| Crystal | Symmetry | System | Theory | Remark | Result |
|---|---|---|---|---|---|
| junction between PbHfO3 and BaHf0.75Ti0.25O3 on a (001) CaTiO3 substrate | - | - | an ML model of a dielectric-dependent hybrid + spin-orbit coupling | this method failed a lab check | hole barrier from the first layer into the second 1.17 eV |
| FeCoB metallic glass (atomic ratio Fe:Co:B = 40:39:21) | - | - | ML-DFT (r2SCAN) | a learned potential made the glass | formation energy 0.01 eV/atom |
| germanium carbide | No. 186 | temperature: 300 | ML-DFT (r2SCAN) | - | mean lattice thermal conductivity with one isotope of each element at 300 K by the Boltzmann equation in r2SCAN 315 W/(m K) |
| AsCdGe2P3Zn | No. 1 | - | ML-DFT (r2SCAN) | - | static dielectric constant 13.3 |
| B2O5SrZn | No. 15 | native Zn interstitial (Zn_i) | ML-hybrid DFT (HSE06) | further charges may be stable | transition level above valence band (0/-1) 4.84 eV |
| LiGeH2N2 | F-43m | - | ML-DFT (r2SCAN) | - | electronic permittivity by r2SCAN 3.62 |
| TaTe2/GaP (001) Schottky contact | - | - | ML-r2SCAN with HSE06 band edges | this method failed a lab check | electron barrier 1.27 eV |
| H36C29N3ClO4 | No. 1 | - | ML-r2SCAN+rVV10 | - | estimated band gap 3.05 eV |
| junction between GaAsSb (Sb content 87.5%) and Al0.5Ga0.5As0.25Sb0.75 on a (001) GaAs substrate | - | - | ML-HSE06 + spin-orbit coupling | this method failed a lab check | electron barrier from the first layer into the second -0.04 eV |
| (0 1 0) Mg3Se2Te surface | No. 15 | - | ML-r2SCAN+rVV10 | - | ionization potential 5.26 eV |
| CuDyGeMg | No. 216 | - | ML-DFT (r2SCAN) | - | bulk modulus 78 GPa |
| Fm-3m Ag(100) on Fm-3m KI(100) | - | - | ML-r2SCAN+rVV10 | this method failed a lab check | work of separation 0.41 J/m² |
| amorphous B58Si15Al15Ta12 oxide | - | - | ML-r2SCAN+rVV10 | a learned potential made the glass | density 2.90 g/cm³ |
| C49-TiSi2/c-BN (110) Schottky contact | - | - | ML-r2SCAN with HSE06 band edges | this method failed a lab check | electron barrier 2.92 eV |
| AlO6SbV | No. 102 | - | ML-HSE06, on the structure from r2SCAN+U | - | electronic permittivity 4.70 |
| Lu11O24Y5 | No. 1 | - | ML-DFT (r2SCAN) | - | static dielectric constant 12.7 |
| Mo2O7W2 | No. 2 | - | ML-r2SCAN+U | - | estimated band gap 0.91 eV |
| a-Hf31.9Ba9.5O29.3N29.3 | - | - | ML-r2SCAN+rVV10 | a learned potential made the glass | density 8.54 g/cm³ |
| Ti2Cu3/4H-SiC (0001) Schottky contact | - | - | ML-DFT (r2SCAN) | - | interface energy 1.15 J/m² |
| (0 1 0) CoO4Ta surface | No. 13 | from the bulk band edges | ML-r2SCAN+U | - | ionization potential 7.28 eV |
| AgMg2InSe4 | I-42m | - | ML-r2SCAN and r2SCAN+rVV10 | - | static dielectric constant 8.0 |
| Sc3Sn electrode on ZrO2 | - | - | ML-DFT (r2SCAN) | a learned potential made the glass; this method failed a lab check | effective work function 3.58 eV |
| KS2O3 | Cc | Cl on O's site | ML-hybrid DFT (HSE06) | further charges may be stable | transition level above valence band (+1/0) 2.12 eV |
| MgCo2O6 | Imm2 | - | ML-r2SCAN+U | - | formation energy -1.07 eV per atom |
| KTbS2 | R-3m | (0001) surface, from the bulk band edges | ML-hybrid DFT (HSE06) | 4f levels left out | ionization potential 2.42 eV |
| Cs2S4Sr3 | No. 72 | - | ML-DFT (r2SCAN) | without LO-TO splitting | highest zone-center phonon frequency 275 cm⁻¹ |
| AlHfMo3O8 | No. 186 | - | ML-r2SCAN+U | - | estimated band gap 2.98 eV |
| Zn26SnTe27 | Cm | Sn vacancy | ML-r2SCAN+rVV10 with HSE06 band edges | further charges may be stable | transition level above valence band (+1/0) 0.06 eV |
| 1L-Bi2Se3/HfN (100) | - | - | ML-r2SCAN+rVV10 | - | unrelaxed work of separation 2.18 J/m² |
| Au2Cu3Cr(PO4)6 | P1 | - | ML-hybrid DFT (HSE06) | - | estimated band gap 1.57 eV |
| NiGe/ZnTe (110) Schottky contact | - | - | ML-DFT (r2SCAN) | - | interface energy 1.23 J/m² |
| junction between Ba0.5Ca0.5Zr0.75Ge0.25O3 and SrTiO3 on a (001) LaScO3 substrate | - | - | an ML model of a dielectric-dependent hybrid + spin-orbit coupling | this method failed a lab check | hole barrier from the first layer into the second -0.80 eV |